# Neural-network predictions for real and hypothetical materials (not first-principles results)

Calculations on KTlCO₃ [#15] with ML-DFT-r2SCAN yield a r2SCAN electronic dielectric constant of 3.17. With ML-DFT-r2SCAN, we obtain for Na₃Al₂Ga₁₄As₁₀P₇ [#160] an electronic dielectric constant of 10.2. Calculations on TiSnO₄ [#47] with ML-DFT-r2SCAN yield an electronic dielectric constant of 5.24. With ML-r2SCAN and HSE06, we obtain for LaB₃O₆ [#15] an electronic dielectric constant of 3.01. Calculations on Li₄Mn₇FeO₁₂ [#1] with ML-DFT-HSE06 yield an electronic dielectric constant of 4.83. With ML-r2SCAN and r2SCAN+rVV10, we obtain for Sr₄Bi₂Te [#122] an electronic dielectric constant of 8.8. With ML-PBE0, we obtain for AlPO3 [Pbam] an electronic dielectric constant of 3.06. Calculations on SiTe₂ [#88] with ML-r2SCAN and r2SCAN+rVV10 yield an electronic dielectric constant of 6.58. Calculations on Sr₂GeIClO₃ [#2] with ML-DFT-HSE06 yield an electronic dielectric constant of 3.17. Calculations on Ba₆Sr₃Pb₆O₂₆ [#162] with ML-r2SCAN and HSE06 yield an electronic dielectric constant of 4.15. With ML-r2SCAN and r2SCAN+rVV10, we obtain for SiBr₂F₁₀ [#14] an electronic dielectric constant of 2.28. Calculations on CdSc₂Te₄ [#227] with ML-DFT-r2SCAN yield an electronic dielectric constant of 9.8. Calculations on CdSbP [C2] with ML-r2SCAN and r2SCAN+rVV10 yield an electronic dielectric constant of 15.8. Calculations on CuSn(PO₄)₂ [#173] with ML-DFT-HSE06 yield an electronic dielectric constant of 2.89. Calculations on SrInO₃ [#146] with ML-DFT-HSE06 yield an electronic dielectric constant of 3.67. Calculations on SbS₂ [#5] with ML-DFT-HSE06 yield an electronic dielectric constant of 8.9. Calculations on In5BrCl4 [I4/m] with ML-r2SCAN and r2SCAN+rVV10 yield an electronic dielectric constant of 5.79. With ML-r2SCAN+U and HSE06, we obtain for Ca7Cu3Ni12W2O37 [R3m] an electronic dielectric constant of 5.90. Calculations on CsVSn₂IrCl₁₀ [#1] with ML-r2SCAN+U+rVV10 and HSE06 yield an electronic dielectric constant of 3.73. With ML-DFT-HSE06, we obtain for KNa11BeAl4F26 [R-3m] an electronic dielectric constant of 1.86. With ML-DFT-HSE06, we obtain for ludwigite (Mg₂FeO₂(BO₃)) an electronic dielectric constant of 3.53. Calculations on BiInO₃ [#14] with ML-DFT-r2SCAN yield an electronic dielectric constant of 5.22. Calculations on Sr₂Be₅Cu₂As₂O₁₄ [#31] with ML-r2SCAN and HSE06 yield an electronic dielectric constant of 3.16. With ML-r2SCAN+U and HSE06, we obtain for Fe(SO4)F [P-1] an electronic dielectric constant of 3.10. Calculations on ordered Gd₂W₂.₂₅Mo₀.₇₅O₁₂ [#146] with ML-DFT-HSE06 yield an electronic dielectric constant of 2.76. Calculations on Fe₅As₃P₂O₁₅ [#2] with ML-DFT-HSE06 yield an electronic dielectric constant of 3.37. Calculations on Na₂AcDyO₄ [#141] with ML-DFT-r2SCAN yield a r2SCAN electronic dielectric constant of 3.54. Calculations on CdC₂S₂O₆F₆ [#148] with ML-r2SCAN and r2SCAN+rVV10 yield an electronic dielectric constant of 2.20. Calculations on Ca₂Sn₂N₃P [#5] with ML-DFT-r2SCAN yield a r2SCAN electronic dielectric constant of 6.65. With ML-DFT-r2SCAN, we obtain for ordered Hg₀.₅Mg₀.₅Te [#160] a r2SCAN electronic dielectric constant of 8.4. Calculations on Cu2SiS3 [Imm2] with ML-DFT-r2SCAN yield a r2SCAN electronic dielectric constant of 8.5. With ML-r2SCAN+U and HSE06, we obtain for Ti₆Sn₆Os₃O₁₆ [#31] an electronic dielectric constant of 8.4.